Estimates only: a machine-learned model predicted what each named method would give, and no value below is a calculation or measurement. Some random noise has been added.

The surrogate r2SCAN result for the segregation energy (best interface site versus semiconductor bulk, negative values favour pile-up) of the H interstitial at the amorphous Sc0.6La0.4O1.5/Si(001) interface (remark: an idealized interface; a learned potential made the glass) is -1.5 eV.
For the Mn interstitial at the plane of contact between Hf5Ge3 (Mn5Si3 type) and Si(001) (remark: an idealized interface), the segregation energy per atom (most stable interface position minus a position inside the semiconductor) at the surrogate r2SCAN level of theory is -2.8 eV.
When the Ni(001)/spinel-type MgGa2O4(001) boundary decorated with 4.3 atoms of Cl per square nanometre (remark: not checked against measurements) is treated with surrogate r2SCAN, the work of separation (relaxed, with the impurity staying on whichever surface gives the lower energy) is about 0.1 J/m².
The short answer is that the surrogate r2SCAN interfacial work of separation for LaPO4(010) (monazite structure) coated with Sb(0001), with Cl at a coverage of 1.50 ML at the boundary (remark: not checked against measurements) is 0.07 J/m2.
We consider H on the O sublattice and a single Ti atom replacing Ge side by side in GeO2 (P42/mnm), for which the surrogate HSE06 neutral-state binding energy is -0.15 eV.
For the binding energy (energy released when two neutral defects form a neutral pair) for the vanadium-on-Mo substitution and interstitial Cr side by side in bulk 2H-MoS2, the surrogate HSE06 value is 1.9 eV.
In this work, the dopant segregation energy for C on a host lattice site at an interface site in the amorphous Al2Si2O7/Ge(001) stack (remark: an idealized interface; a learned potential made the glass) at the surrogate r2SCAN level is about -0.3 eV.
What does surrogate r2SCAN give for the solute segregation energy (energy with the dopant at its preferred interface site less that with it in the semiconductor) of interstitial N in the interfacial region of ScNi2Ga/Si(001) (remark: an idealized interface)? about -1.4 eV.
Here the pairing energy (isolated neutral defects minus neutral pair, positive if bound) for the Te-on-O substitution next to Nb substituting for Sc in bixbyite Sc2O3 is given by surrogate HSE06 as -0.3 eV.
The surrogate r2SCAN functional places the segregation energy (best interface site versus semiconductor bulk, negative values favour pile-up) for Bi substituting for Si in the interfacial region of HfGe/Si(110) (remark: an idealized interface) at about -1.37 eV.
If surrogate HSE06 is used for a complex of S on the O sublattice and the Zn-on-Al substitution at nearest-neighbour separation in LaAlO3 (R-3c), the resulting pair binding energy (neutral charge states, negative if unbound) is 0.9 eV.
If surrogate r2SCAN is used for Pt-ended delafossite-type PtCoO2(0001) coated with Pt(111), with an amount of F equivalent to 0.86 ML at the boundary (remark: not checked against measurements), the resulting film-substrate work of separation (including relaxation, with the impurity remaining on the surface where it is more stable) is 1.20 J/m².
When the Mo3Ge/Si(111) interface with an extra Ni atom between lattice sites (remark: an idealized interface) is treated with surrogate r2SCAN, the interface segregation energy (referenced to the dopant inside the semiconductor, negative if the best interface site attracts it) is -1.6 eV.
According to surrogate r2SCAN, the minimum segregation energy (interface minus semiconductor interior, at the most favourable site) for the Mo interstitial at the interface that Si(110) forms with Ir2Si (Co2Si type) (remark: an idealized interface) equals -2.78 eV.
Within surrogate HSE06, the incremental binding energy (separate cluster and interstitial minus the combined complex, all neutral) for Si (Fd-3m) containing H at an interstitial site attached to the vacancy-dopant cluster C2V comes to 3.3 eV.
